# Values estimated by a neural network for real and hypothetical materials

| Compound | Symmetry | Theory | Remark | Result |
|---|---|---|---|---|
| single-layer ZrS₃ on an IrTe₂ electrode | - | ML-r2SCAN+rVV10 with HSE06 band edges | this method failed a lab check | electron barrier 0.4 eV |
| P₂SSc₂Y (013) surface | Immm, #71 | ML-r2SCAN+rVV10 | - | work function 3.2 eV |
| AuCs₂GaLu₂Se₄ | C222, #21 | ML-DD-RSH-CAM with spin-orbit coupling | - | predicted band gap 1.7 eV |
| Cu2ZnTiLi4 | I-42m | ML-HSE06+D3 | without LO-TO splitting | top optical phonon 454 cm⁻¹ |